# A fitted model's guesses

## single-layer HfS2/As (01-12)
ML-r2SCAN+rVV10 with HSE06 band edges results
remark: this method failed a lab check
Schottky barrier height for electrons: 0.25 eV

## SrK2P4O12 (001) surface in I-4
ML-r2SCAN results
ionization potential: 6.99 eV

## Re8Sc8KC12Br8 in P-3m1
ML-r2SCAN results
predicted band-gap energy: 0.00 eV

## TmTh2Co2AgSbSn2 in P3m1
ML-HSEsol results
ΔHf: -0.62 eV/atom

## BiPO4 (10-10) on a Si (100) substrate
ML-r2SCAN+rVV10 with HSE06 band edges results
ΔEv (BiPO4 relative to Si): -3.01 eV

## YGeF7 in P21
ML-r2SCAN results
clamped-ion dielectric permittivity ε(∞): 2.18

## Al3Si (aluminum silicide) in Pnma, interchange of one Al atom and one Si atom, charge: 0
ML-r2SCAN results
defect formation energy E_form of a closely spaced antisite pair: 0.41 eV

## Ba3CaPtO6 (barium calcium platinum oxide) in R-3c, Vac(Ca), in the growth that favours it most
ML-r2SCAN with HSE06 band edges results
remark: further charges may be stable
defect formation energy with EF halfway between the VBM and CBM: -0.22 eV

## CaIn2As2 (calcium indium arsenide) in P63cm
ML-r2SCAN results
shear modulus μ: 32.5 GPa

## HfCaAl in Imma, (011) surface
ML-PBEsol results
γ_surf: 1.08 J/m2

## crystalline TaMgN2 on amorphous HfSiO4 with 4.5 O/nm² between them
ML-r2SCAN results
remark: a learned potential made the glass; this method failed a lab check
Φm,eff: 4.58 eV

## non-crystalline In24.1Ge7.5Zn4.7Al3.2O60.6
ML-r2SCAN results
remark: a learned potential made the glass
dielectric constant κ (static): 13.8

## junction between SrHf0.75Ti0.25O3 and LaAl0.5Sc0.5O3, (001) orientation, at the in-plane lattice constant of SrTiO3
an ML model of a dielectric-dependent hybrid + SOC results
remark: this method failed a lab check
ΔEv (SrHf0.75Ti0.25O3 relative to LaAl0.5Sc0.5O3): -0.16 eV

## Ta3V6Pt3N4 (tantalum vanadium platinum nitride) in P63/mmc, (10-12) surface
ML-r2SCAN results
r²SCAN adsorption energy of F: -2.41 eV

## PdTl2IF3 in Amm2
ML-r2SCAN+rVV10 results
effective hole mass: 0.68 m_0

## ZrB12 on ZnS(001)
ML-r2SCAN results
interfacial energy: 1.36 J/m2